Note: every value here is a machine-learned estimate of the named method's result; none was calculated or measured. Some random noise has been added.

For a substitutional indium atom at the plane of contact between Ca5Si3 and germanium(100) (remark: an idealized interface), surrogate r2SCAN meta-GGA gives the interfacial segregation energy (energy at the preferred interface site, taking the semiconductor interior as zero) as about -0.7 eV.
The interfacial segregation energy (energy at the preferred interface site, taking the semiconductor interior as zero) that surrogate r2SCAN meta-GGA assigns to an interface between amorphous gallium oxide and germanium(100) containing a single lithium interstitial (remark: an idealized interface; a learned potential made the glass) is -3.3 eV.
The best-site segregation energy for boron at an interstitial site where strontium meets silicon(100) (remark: an idealized interface), according to surrogate r2SCAN meta-GGA, is -2.5 eV.
Result for the gallium-on-Si substitution at the silicon(100) face beneath a layer of Mo3Ge (A15) (remark: an idealized interface), surrogate r2SCAN meta-GGA level, segregation energy (minimum dopant energy over interface sites minus its energy within the semiconductor): -0.7 eV.
